* CsKGeI₄ [I4mm, tetragonal]: ML-r²SCAN+rVV10 shifted to the HSE06 gap absorption threshold for vertical transitions at α = 10 μm⁻¹ 2.01 eV
* K₄Cs₂TiGe₄O₁₃ [P4nc, tetragonal]: ML-r²SCAN shifted to the HSE06 gap absorption threshold for vertical transitions at α = 10 μm⁻¹ 6.23 eV
* Sn₄H₆N₆S₃ [C2/c, monoclinic]: ML-r²SCAN+rVV10 shifted to the HSE06 gap absorption threshold for vertical transitions at α = 10 μm⁻¹ 3.39 eV
* Gd₂ZnY₂O₇ [P4̄2₁m, tetragonal]: ML-r²SCAN shifted to the HSE06 gap absorption threshold for vertical transitions at α = 10 μm⁻¹ 5.96 eV